| Crystal | Space group | System | Functional | E_ads(O) from RPBE [eV] |
|---|---|---|---|---|
| C19Ga20 | P2/c | (22-1) surface | ML-RPBE | -0.36 |